Learned estimates of DFT results for possibly hypothetical materials (not calculations)

Within ML-r2SCAN, Ba3Al (P4/mmm) is found to have a resistivity ρ at 300 K of 77 μΩ cm.
Within ML-r2SCAN, Dy2YAg (Fm-3m, cubic) is found to have a resistivity ρ at 300 K of 78 μΩ cm.
Within ML-r2SCAN, BaPd2As2 (P21/m, monoclinic) is found to have a resistivity ρ at 300 K of 44.7 μΩ cm.
Within ML-r2SCAN, TiSi8Ni16Pd7 (Pmm2, orthorhombic) is found to have a resistivity ρ at 300 K of 33.3 μΩ cm.
Within ML-r2SCAN, KTa5TiSiPt3 (I-4m2, tetragonal) is found to have a resistivity ρ at 300 K of 56 μΩ cm.
Within ML-r2SCAN, SmZn3 (Pnma) is found to have a resistivity ρ at 300 K of 59 μΩ cm.
Mg4Ti7V4C7 (R-3m, rhombohedral) was studied in ML-r2SCAN, where its resistivity ρ at 300 K equals 31.3 μΩ cm.
Within ML-r2SCAN, Mg5Tl3 (P63/mcm, hexagonal) is found to have a resistivity ρ at 300 K of 25.5 μΩ cm.
Within ML-r2SCAN, Fe8GaGe2 (Immm, orthorhombic) is found to have a resistivity ρ at 300 K of 28.8 μΩ cm.
Within ML-r2SCAN, Pb6Sn2P (P-62m) is found to have a resistivity ρ at 300 K of 74 μΩ cm.
Pr2Co5B2 (Cmcm) was studied in ML-r2SCAN, where its resistivity ρ at 300 K equals 76 μΩ cm.
Within ML-r2SCAN, PdNi2N2 (I4/mmm, tetragonal) is found to have a resistivity ρ at 300 K of 23.1 μΩ cm.
Within ML-r2SCAN, Ru21W2O12 (P3) is found to have a resistivity ρ at 300 K of 56 μΩ cm.
EuFe2Si2 (I4/mmm, tetragonal) was studied in ML-PBEsol, where its resistivity ρ at 300 K equals 24.8 μΩ cm.
Within ML-PBEsol, Ca6CuBiPd6Au (P4/mmm, tetragonal) is found to have a resistivity ρ at 300 K of 16.1 μΩ cm.
Fe6Ca (R-3m, rhombohedral) was studied in ML-PBEsol, where its resistivity ρ at 300 K equals 25.8 μΩ cm.
CuSe (Cmcm) was studied in ML-r2SCAN, where its resistivity ρ at 300 K equals 40.1 μΩ cm.
Within ML-r2SCAN, Sc3La2 (C2/m, monoclinic) is found to have a resistivity ρ at 300 K of 137 μΩ cm.
Within ML-r2SCAN, ordered Hf0.5Ti0.5Ta0.5Nb0.5 (P4mm, tetragonal) is found to have a resistivity ρ at 300 K of 60 μΩ cm.
Within ML-PBEsol + SOC, Sc2Ni2Sn (P4/mbm, tetragonal) is found to have a resistivity ρ at 300 K of 28.5 μΩ cm.
VGaReC (R3m, rhombohedral) was studied in ML-r2SCAN, where its resistivity ρ at 300 K equals 35.9 μΩ cm.
Within ML-r2SCAN, LaPd5Au2 (I4/mmm, tetragonal) is found to have a resistivity ρ at 300 K of 12.3 μΩ cm.
Ge2HfZr6 (Cmmm, orthorhombic) was studied in ML-PBEsol, where its resistivity ρ at 300 K equals 49 μΩ cm.
Ho3Ag4Sn4 (C2/m, monoclinic) was studied in ML-r2SCAN, where its resistivity ρ at 300 K equals 27.2 μΩ cm.
Within ML-r2SCAN, LaNiAg3 (Cmmm) is found to have a resistivity ρ at 300 K of 25.8 μΩ cm.
Nb3Ru (Fm-3m) was studied in ML-r2SCAN, where its resistivity ρ at 300 K equals 10.6 μΩ cm.
Within ML-r2SCAN, Tb3V5Si9Ir3 (P4/mbm, tetragonal) is found to have a resistivity ρ at 300 K of 127 μΩ cm.
Ca2CoNi2 (Immm, orthorhombic) was studied in ML-r2SCAN, where its resistivity ρ at 300 K equals 13.9 μΩ cm.
Within ML-r2SCAN, Pd5Se2 (C2/c, monoclinic) is found to have a resistivity ρ at 300 K of 110 μΩ cm.
Within ML-r2SCAN, Ni2Sb (Pmmn, orthorhombic) is found to have a resistivity ρ at 300 K of 14.8 μΩ cm.
Within ML-PBEsol + SOC, Hf2Se (I4/mcm) is found to have a resistivity ρ at 300 K of 58 μΩ cm.
Within ML-r2SCAN, Sc2B (Pnnm, orthorhombic) is found to have a resistivity ρ at 300 K of 79 μΩ cm.